Predictions of a model fitted to DFT for materials that may not exist.

Formula; Space group; Method; σ_abs/V for a small spherical nanoparticle in water at λ = 700–1350 nm [μm²/μm³]
HfMg4Pd4Sc3; Amm2, No. 38; ML-DFT-r2SCAN; 4.87
BCoRu2Zr; P4/mmm, No. 123; ML-DFT-r2SCAN; 4.10
AlMgY; Amm2, No. 38; ML-DFT-r2SCAN; 4.91
ScSr2Pd; F-43m; ML-DFT-r2SCAN; 8.03
CLaMgSc2; Fm-3m, No. 225; ML-DFT-r2SCAN; 6.54
AuNi2Zr2; R32, No. 155; ML-DFT-r2SCAN; 5.41
Al3Pd4PtSr2; P-4m2, No. 115; ML-DFT-r2SCAN; 4.75
AmCa4GePd3; P4mm, No. 99; ML-DFT-r2SCAN; 5.92
CoIn5Tb; P4/mmm, No. 123; ML-DFT-r2SCAN; 4.43
Ag2PmSc2; P4mm, No. 99; ML-DFT-r2SCAN; 6.77
Hf8TiZn2; Immm, No. 71; ML-DFT-r2SCAN; 4.43
Co6CuGa2; P-62m, No. 189; ML-DFT-r2SCAN; 4.23